Estimated by a model fitted to DFT

Formula	Functional	Remark	W_sep [J m-2]
cubic YZn(111) on top of hexagonal Pt2B(10-10)	ML-predicted r²SCAN+rVV10	-	3.8
cubic BaMoO3(111) on top of orthorhombic AlTaO4(010)	ML-predicted r²SCAN+rVV10	this method failed a lab check: work of separation	1.85
orthorhombic PdSi(011) on top of orthorhombic NbB(111)	ML-predicted r²SCAN+rVV10	-	3.4
orthorhombic Na2PtO2(011) on top of tetragonal Ag4SiO4(110)	ML-predicted r²SCAN+rVV10	-	1.45
fcc Cu(111) on top of β′-NbRu(110)	ML-predicted r²SCAN+rVV10	-	3.95
MAX-phase Ti2AlN(10-10) on top of tetragonal GeO2(100)	ML-predicted r²SCAN+rVV10	this method failed a lab check: work of separation	2.34
trigonal La2O3(0001) on top of scheelite-type SrZnF4(112)	ML-predicted r²SCAN+rVV10	-	1.46
Pnma ZrGe(001) on Pm-3n Nb3Te(110)	ML-predicted r²SCAN+rVV10	-	3.65